Properties predicted by machine learning for real and hypothetical materials.

a-Si0.43C0.3B0.27 by ML-r2SCAN (remark: a learned potential made the glass) -> formation energy E_f 0.18 eV/atom
a-Ti0.69Ta0.31O2.155 by ML-r²SCAN+rVV10 (remark: a learned potential made the glass) -> formation energy E_f -3.20 eV/atom
amorphous Co0.74Mg0.07B0.19 alloy by ML-r2SCAN (remark: a learned potential made the glass) -> formation energy E_f 0.03 eV/atom
a-Si–B–N–H (25 at.% Si, 21 at.% B, 13 at.% N and 41 at.% H, mass density 2.124 g cm⁻³) by ML-r²SCAN+rVV10 (remark: a learned potential made the glass) -> formation energy E_f -0.12 eV/atom
a-Ga0.18Se0.67S0.15 by ML-r²SCAN+rVV10 (remark: a learned potential made the glass) -> formation energy E_f -0.20 eV/atom
a-As0.16Te0.21Se0.63 by ML-r²SCAN+rVV10 (remark: a learned potential made the glass) -> formation energy E_f 0.04 eV/atom
a-Hf0.71Al0.2Mg0.09O1.81 by ML-r²SCAN+rVV10 (remark: a learned potential made the glass) -> formation energy E_f -3.59 eV/atom
a-Ta0.54Al0.22Ti0.22Nb0.02O2.17 by ML-r²SCAN+rVV10 (remark: a learned potential made the glass) -> formation energy E_f -3.11 eV/atom
a-Zn0.63Ge0.2W0.11In0.06O1.45 by ML-r²SCAN+rVV10 (remark: a learned potential made the glass) -> formation energy E_f -1.76 eV/atom
amorphous Zr0.58La0.15B0.27 alloy by ML-r2SCAN (remark: a learned potential made the glass) -> formation energy E_f -0.11 eV/atom
a-Nb0.53Ti0.28Hf0.19O2.265 by ML-r²SCAN+rVV10 (remark: a learned potential made the glass) -> formation energy E_f -3.13 eV/atom
amorphous Nb79Si11Ti6Ge4 oxide by ML-r²SCAN+rVV10 (remark: a learned potential made the glass) -> formation energy E_f -2.83 eV/atom
a-In0.71Al0.13Sn0.08Zn0.08O1.5 by ML-r²SCAN+rVV10 (remark: a learned potential made the glass) -> formation energy E_f -1.95 eV/atom
a-Sn0.41In0.33Zn0.15Ga0.11O1.63 by ML-r²SCAN+rVV10 (remark: a learned potential made the glass) -> formation energy E_f -1.77 eV/atom
a-HfSiBZrOxNy (Hf:Si:B:Zr = 50:24:14:12, O:N = 95:5) by ML-r²SCAN+rVV10 (remark: a learned potential made the glass) -> formation energy E_f -3.25 eV/atom
amorphous Cu0.79Si0.13P0.08 alloy by ML-r2SCAN (remark: a learned potential made the glass) -> formation energy E_f -0.02 eV/atom
amorphous C21Ti32N13Si34 at 2.329 g/cm³ by ML-r²SCAN+rVV10 (remark: a learned potential made the glass) -> formation energy E_f -0.45 eV/atom
a-Y0.59Hf0.41O1.705 by ML-r²SCAN+rVV10 (remark: a learned potential made the glass) -> formation energy E_f -3.77 eV/atom
amorphous Ge47Ti5Se34Te14 by ML-r²SCAN+rVV10 (remark: a learned potential made the glass) -> formation energy E_f -0.13 eV/atom
amorphous Si97Sr3 oxynitride with 48% N by ML-r²SCAN+rVV10 (remark: a learned potential made the glass) -> formation energy E_f -1.95 eV/atom
a-Si–B–H (12 at.% Si, 78 at.% B and 10 at.% H, mass density 2.289 g cm⁻³) by ML-r²SCAN+rVV10 (remark: a learned potential made the glass) -> formation energy E_f 0.22 eV/atom
a-Si0.68Hf0.26Ge0.06O2 by ML-r²SCAN+rVV10 (remark: a learned potential made the glass) -> formation energy E_f -3.05 eV/atom
amorphous Ge35Ga37Te28 by ML-r²SCAN+rVV10 (remark: a learned potential made the glass) -> formation energy E_f -0.05 eV/atom
amorphous Ti77Cu18K5 oxide by ML-r²SCAN+rVV10 (remark: a learned potential made the glass) -> formation energy E_f -3.03 eV/atom